Machine-learning estimates, not calculations

tetragonal silver hexafluorotantalate (001) deposited on tetragonal zinc diphosphide (001) by ML-predicted r2SCAN+rVV10 => ideal work of separation (W_sep) 0.8 J/m^2
1T'-MoTe2(001) deposited on cubic scandium monosulfide (100) by ML-predicted r2SCAN+rVV10 => ideal work of separation (W_sep) 0.75 J/m^2
Rh(111) on Ca-ended CaZrO3(010) (orthorhombic perovskite structure) by ML-predicted r2SCAN+rVV10 (remark: this method failed a lab check: a work of adhesion's change between two substrates) => separation work 1.36 J/m^2
cubic titanium carbide (100) deposited on orthorhombic zirconium monosilicide (111) by ML-predicted r2SCAN+rVV10 => ideal work of separation (W_sep) 2.04 J/m^2
rhombohedral LiPb(10-11) deposited on rhombohedral GST124(0001) by ML-predicted r2SCAN+rVV10 (remark: this method failed a lab check: work of separation) => ideal work of separation (W_sep) 0.86 J/m^2
Pt3Sn(111) on C(110) (diamond structure) by ML-predicted r2SCAN+rVV10 (remark: this method failed its lab check) => separation work 3.09 J/m^2
hexagonal niobium nitride (10-10) deposited on hexagonal chromium aluminum carbide (0001) by ML-predicted r2SCAN+rVV10 => ideal work of separation (W_sep) 3.93 J/m^2
rhombohedral arsenic(0001) deposited on orthorhombic zirconium digermanide (001) by ML-predicted r2SCAN+rVV10 => ideal work of separation (W_sep) 0.79 J/m^2
orthorhombic gadolinium aluminate (110) deposited on cubic carbon(111) by ML-predicted r2SCAN+rVV10 => ideal work of separation (W_sep) 1.25 J/m^2
monoclinic ditellurium pentoxide (001) deposited on rosiaite-type lead metaantimonate (11-20) by ML-predicted r2SCAN+rVV10 => ideal work of separation (W_sep) 1.31 J/m^2
calcium(001)/titanium monosilicide (110) (FeB type) by ML-predicted r2SCAN+rVV10 (remark: this method has passed no lab check, and failed one on pairs that react) => separation work 1.82 J/m^2
Im-3m Ta(111) on P63/mcm Sc5Si3(0001) by ML-predicted r2SCAN+rVV10 => ideal work of separation (W_sep) 4.09 J/m^2
hexagonal terbium(0001) deposited on antifluorite beryllium carbide (111) by ML-predicted r2SCAN+rVV10 (remark: this method failed a lab check: work of separation) => ideal work of separation (W_sep) 1.88 J/m^2
hexagonal tantalum disulfide (0001) deposited on orthorhombic scandium monosilicide (001) by ML-predicted r2SCAN+rVV10 => ideal work of separation (W_sep) 1.38 J/m^2
Ga(010) on K-ended KMgF3(001) (cubic perovskite structure) by ML-predicted r2SCAN+rVV10 (remark: this method failed a lab check: a work of adhesion's change between two substrates) => separation work 0.3 J/m^2
cubic vanadium dihydride (110) deposited on chalcopyrite CuBS2(101) by ML-predicted r2SCAN+rVV10 (remark: this method failed a lab check: work of separation) => ideal work of separation (W_sep) 1.4 J/m^2